Machine-learning estimates, not calculations

bixbyite indium oxide [Ia-3], V(O)-Sc(In) associate; estimated HSE06; pair binding energy for neutral pair from neutral constituents (isolated defects minus complex) -0.01 eV
wurtzite gallium nitride, Lu(Ga)-Hf(Ga) associate; estimated HSE06; pair binding energy for neutral pair from neutral constituents (isolated defects minus complex) 0.07 eV
zinc-blende indium phosphide, Sc(In)-Ga(P) associate; ML-estimated HSE06 (remark: shallow levels aren't counted); transition level ε(-2/-1) measured from the VBM 1.26 eV
zinc-blende Si0.5Ge0.5, Cu(i)-Sb(Si) associate, an ordered alloy; ML-estimated HSE06 (remark: shallow levels aren't counted); transition level ε(0/+2) measured from the VBM 0.62 eV
lanthanum oxide (La2O3) [P-3m1], Ta diffusing interstitially, hexagonal, 5+ charge state; ML-predicted r2SCAN; migration barrier 1.94 eV
zinc-blende GaP [F-43m], Al on Ga's site next to Si on P's site; estimated HSE06 (remark: shallow levels aren't counted); transition level ε(-1/0) measured from the VBM 0.05 eV
diamond cubic silicon [Fd-3m], Fe(i)-Se(Si) associate; ML-HSE06 (remark: shallow levels aren't counted); transition level ε(+1/+2) measured down from the CBM 0.67 eV
anatase titanium dioxide [I4_1/amd], Na(i)-Li(i) associate; estimated HSE06; pair binding energy for (Li(i)-Na(i))⁺² from Li(i)⁺¹ + Na(i)⁺¹ (isolated defects minus complex) -0.02 eV
zinc-blende gallium arsenide [F-43m], V(As)-Cl(As) associate; estimated HSE06; pair binding energy for E_F at the VBM (isolated defects minus complex) -0.27 eV
nickel monosilicide (NiSi) [Pnma], Ga–vacancy pair moving on the Ni sublattice, orthorhombic; ML-estimated r2SCAN; migration barrier 2.46 eV
C-type scandium oxide, Ge(Sc)-Cl(O) associate; estimated HSE06; pair binding energy for (Cl(O)-Ge(Sc))⁻² from Cl(O)⁻¹ + Ge(Sc)⁻¹ (isolated defects minus complex) 1.62 eV
zinc-blende ZnS, Si(Zn)-Mo(Zn) associate; ML-HSE06; pair binding energy for (Mo(Zn)-Si(Zn))⁺¹ from Mo(Zn)⁰ + Si(Zn)⁺¹ (isolated defects minus complex) 0.65 eV